Surrogate-model predictions

When YGa2(0001) on rhombohedral Al2O3(0001) is calculated with ML-estimated r2SCAN+rVV10 (remark: this method failed a lab check: work of separation), the work of separation is 2.1 J/m2.

When CaMg2Sb2(0001) on MgSiAs2(110) is calculated with ML-estimated r2SCAN+rVV10, the work of separation is 0.7 J/m2.

We ran ML-estimated r2SCAN+rVV10 on the Au(111)/TaN-terminated Ta2N(−12−11) interface (remark: this method has passed no lab check, and failed one on pairs that react) and found that its work of separation is 3.1 J/m2.

When Cmcm TiSi2(010) on I4/m Nb5Te4(110) is calculated with ML-estimated r2SCAN+rVV10, the work of separation is 1.8 J/m2.

We ran ML-estimated r2SCAN+rVV10 on Mo2N(101) on Cu2SnTe3(010) and found that its work of separation is 2.7 J/m2.

When SrPd5(11-21) on hexagonal Co(10-11) is calculated with ML-estimated r2SCAN+rVV10, the work of separation is 2.9 J/m2.

We ran ML-estimated r2SCAN+rVV10 on Fm-3m KI(100) on Immm Na2PtO2(010) and found that its work of separation is 0.5 J/m2.

When Ba(110) on In2O3(110) (bixbyite structure) is calculated with ML-estimated r2SCAN+rVV10 (remark: this method failed a lab check: a work of adhesion's change between two substrates), the work of separation is 2.4 J/m2.